compound & method & rigid work of separation [J/m^2] \\
\hline
Hf(0001)/1L MoSSe (S side down) contact & ML-r2SCAN+rVV10 & 3.27 \\